Neural-network predictions for real and hypothetical materials

ML-DFT (r2SCAN) gives an AuCu₃/6H-SiC(0001) stack an interfacial energy of 1.63 J/m^2.

ML-DFT (r2SCAN) gives VB2 on CdSe(10-10) an interfacial energy of 1.52 J/m^2.

ML-DFT (r2SCAN) predicts that a LaIr₂/InGaAs₂(110) stack has an interfacial energy of 0.14 J/m^2.

ML-DFT (r2SCAN) predicts that a ZrAl₃/In₂AsP(001) stack has an interfacial energy of 0.66 J/m^2.